formula & symmetry & functional & estimated energy gap [eV] \\
\hline
ordered Ba$_{0.25}$Sr$_{0.75}$S & P4/mmm & ML-r²SCAN+rVV10 & 2.67 \\
RbHC$_4$O$_4$Cl$_6$ & C2/c & ML-r²SCAN+rVV10 & 4.45 \\
SrMn2Fe14O24 & Cm & ML-r²SCAN+U & 1.04 \\
SnPbY$_2$Ge$_2$ & Pmmn & ML-r²SCAN & 0.00 \\
Lu$_6$Ta$_2$BeTe$_{24}$ & C2/m & ML-vdW-DF-cx & 0.00 \\
Rb4Th2Br9Cl3 & Fmm2 & ML-r²SCAN+rVV10 & 4.21 \\
PdAsSe$_2$F & P31m & ML-r²SCAN+rVV10 & 0.44 \\
HgCs$_2$SiTe$_4$ & C2/c & ML-r²SCAN+rVV10 & 1.22 \\
Au$_7$CoIn$_3$Zr$_{12}$Mg & C2 & ML-r²SCAN & 0.00 \\
Na4Zn3Te5 & Pnma & ML-r²SCAN & 1.89 \\
SnZn$_2$Pt$_4$ & Immm & ML-optB86b-vdW & 0.00 \\
Hf$_5$NaO$_3$ & P$\bar{3}$m1 & ML-r²SCAN & 0.00 \\
Sc$_3$O$_4$Br & P2$_1$/m & ML-r²SCANh & 5.03 \\
RuNb$_3$Ni$_2$ & P6$_3$/mmc & ML-r²SCAN & 0.00 \\
Zn$_3$Nb$_6$Sc$_2$Se$_9$ & P6$_3$/mmc & ML-r²SCAN+rVV10 & 0.00 \\
Cu3Pt(P2O7)2 & Cm & ML-r²SCAN+rVV10 & 0.72 \\